Ni (001)/BaO-terminated BaTiO₃ (001)
functional: ML-r²SCAN+rVV10
remark: this method failed a lab check
work of separation (WoS): 0.91 J m⁻²

Ti (0001)/Si-terminated RuSi (111)
functional: ML-r²SCAN+rVV10
remark: this method failed a lab check
work of separation (WoS): 4.49 J m⁻²

Pb(111) on TiSi(001) (FeB structure)
functional: ML-r²SCAN+rVV10
remark: this method failed a lab check
work of separation (WoS): 1.33 J m⁻²

Pb(001) on LiF(110) (rock salt structure)
functional: ML-r²SCAN+rVV10
remark: this method failed a lab check
work of separation (WoS): 0.30 J m⁻²

Fe(110) on Sr2TiO4(001) (K2NiF4 structure)
functional: ML-r²SCAN+rVV10
remark: this method failed a lab check
work of separation (WoS): 1.24 J m⁻²

Sn (100)/BaSO₄ (001)
functional: ML-r²SCAN+rVV10
remark: this method failed a lab check
work of separation (WoS): 0.31 J m⁻²

Ir(111) on Mo-ended Mo3Si(110) (A15 structure)
functional: ML-r²SCAN+rVV10
remark: this method failed a lab check
work of separation (WoS): 5.31 J m⁻²

Li (110)/polar orthorhombic hafnia-structured ZrO₂ (100)
functional: ML-r²SCAN+rVV10
remark: this method failed a lab check
work of separation (WoS): 1.57 J m⁻²